Predictions of a model fitted to DFT for materials that may not exist (not simulated directly).

[ML-r²SCAN+rVV10 with HSE06 band edges] Fm-3m Co2MnSi(111) on Fm-3m HgF2(110) (remark: this method failed a lab check): electron barrier = -0.23 eV
[ML-r²SCAN+rVV10 with HSE06 band edges] Pm-3m SrMg(111) on Pca21 PtGeSe(010) (remark: this method failed a lab check): electron barrier = 0.27 eV